Estimates for ideal, clean interfaces

At the estimated r²SCAN+rVV10 level, MnGa(001) [P4/mmm]/W2B(001) [I4/mcm] shows a work of separation W_sep of 5.37 J m-2.
At the estimated r²SCAN+rVV10 level, La(001) on LaGaO3(100) (orthorhombic perovskite structure) (remark: this method failed a lab check: a work of adhesion's change between two substrates) shows a work of separation W_sep of 2.16 J m-2.
According to estimated r²SCAN+rVV10, Zr(0001)/IrO2(110) (remark: this method has passed no lab check, and failed one on pairs that react) has a work of separation W_sep of 6.06 J m-2.
According to estimated r²SCAN+rVV10, Ni3C(10-14) [R-3c]/BeO(10-10) [P63mc] (remark: this method failed a lab check: work of separation) has a work of separation W_sep of 1.53 J m-2.
At the estimated r²SCAN+rVV10 level, Cu(111) [Fm-3m]/Pt2B(10-10) [P63/mmc] shows a work of separation W_sep of 3.26 J m-2.
According to estimated r²SCAN+rVV10, TiSb2(110) [I4/mcm]/La(111) [Fm-3m] has a work of separation W_sep of 2.34 J m-2.
According to estimated r²SCAN+rVV10, Al(111) [Fm-3m]/PbClF(001) [P4/nmm] (remark: this method failed a lab check: work of separation) has a work of separation W_sep of 0.29 J m-2.
At the estimated r²SCAN+rVV10 level, SrNbO3(010) [Pnma]/Mo2B(001) [I4/mcm] shows a work of separation W_sep of 4.26 J m-2.
At the estimated r²SCAN+rVV10 level, NbPd3(101) [I4/mmm]/Ti3Al(10-10) [P63/mmc] shows a work of separation W_sep of 5.02 J m-2.
At the estimated r²SCAN+rVV10 level, YCu5(11-21) [P6/mmm]/Au(110) [Fm-3m] shows a work of separation W_sep of 3.11 J m-2.
According to estimated r²SCAN+rVV10, YPtSb(100) [F-43m]/MgSe2(100) [Pa-3] has a work of separation W_sep of 1.24 J m-2.
At the estimated r²SCAN+rVV10 level, PtIn2(111) [Fm-3m]/V3B4(110) [Immm] shows a work of separation W_sep of 2.24 J m-2.
According to estimated r²SCAN+rVV10, TaRu(110) [P4/mmm]/MgO(100) [Fm-3m] (remark: this method failed a lab check: work of separation) has a work of separation W_sep of 1.23 J m-2.
According to estimated r²SCAN+rVV10, FeB(110) [Pnma]/LuRh2(110) [Fd-3m] has a work of separation W_sep of 4.28 J m-2.
At the estimated r²SCAN+rVV10 level, Cu(100) [Fm-3m]/Tb2O2Te(103) [I4/mmm] (remark: this method failed a lab check: work of separation) shows a work of separation W_sep of 1.46 J m-2.
According to estimated r²SCAN+rVV10, TiPtSn(110) [F-43m]/BN(110) [F-43m] has a work of separation W_sep of 1.44 J m-2.
At the estimated r²SCAN+rVV10 level, Sc2C(0001) [P-3m1]/BaSrTi2O6(110) [I4mm] [perovskite (100)] (remark: this method failed a lab check: work of separation) shows a work of separation W_sep of 2.83 J m-2.
At the estimated r²SCAN+rVV10 level, Ta5B6(010) [Cmmm]/As(0001) [R-3m] shows a work of separation W_sep of 1.39 J m-2.
According to estimated r²SCAN+rVV10, Ti(10-11) [P63/mmc]/YRh2(100) [Fd-3m] has a work of separation W_sep of 4.46 J m-2.
At the estimated r²SCAN+rVV10 level, Pt(001) on Sc-ended ScB2(11−21) (aluminium diboride structure) (remark: this method has passed no lab check, and failed one on pairs that react) shows a work of separation W_sep of 4.5 J m-2.
According to estimated r²SCAN+rVV10, Ir(111) [Fm-3m]/BaPdS2(110) [Cmcm] (remark: this method failed a lab check: work of separation) has a work of separation W_sep of 1.72 J m-2.
At the estimated r²SCAN+rVV10 level, Ni(110) [Fm-3m]/Cu3Al(100) [Pmmn] shows a work of separation W_sep of 3.67 J m-2.
At the estimated r²SCAN+rVV10 level, P-3c1 Mg4Nb2O9(0001) on Pnma GeSe(100) shows a work of separation W_sep of 0.56 J m-2.
At the estimated r²SCAN+rVV10 level, Al(111) [Fm-3m]/AlP(111)B [F-43m] (remark: this method failed a lab check: work of separation) shows a work of separation W_sep of 1.01 J m-2.
According to estimated r²SCAN+rVV10, Mg(0001) [P63/mmc]/AlSb(111)B [F-43m] (remark: this method failed a lab check: work of separation) has a work of separation W_sep of 0.89 J m-2.
According to estimated r²SCAN+rVV10, MoP2(111) [Cmc21]/Co(111) [Fm-3m] has a work of separation W_sep of 3.53 J m-2.
At the estimated r²SCAN+rVV10 level, Pm-3n Nb3Sn(100) on Pm-3m ErMg(100) shows a work of separation W_sep of 3.01 J m-2.
At the estimated r²SCAN+rVV10 level, P213 CoSi(110) on P-3m1 Ta2C(01-11) shows a work of separation W_sep of 3.45 J m-2.
According to estimated r²SCAN+rVV10, Im-3m W(110) on P41212 MgAs4(101) (remark: this method failed a lab check: work of separation) has a work of separation W_sep of 2.48 J m-2.
According to estimated r²SCAN+rVV10, ZnSb(100) [Pbca]/ThOS(001) [P4/nmm] has a work of separation W_sep of 0.39 J m-2.
According to estimated r²SCAN+rVV10, CoPt(101) [P4/mmm]/HfB2(0001) [P6/mmm] has a work of separation W_sep of 5.26 J m-2.
At the estimated r²SCAN+rVV10 level, FeNi(100) [P4/mmm]/FeSi(110) [P213] (remark: this method failed a lab check: work of separation) shows a work of separation W_sep of 4.24 J m-2.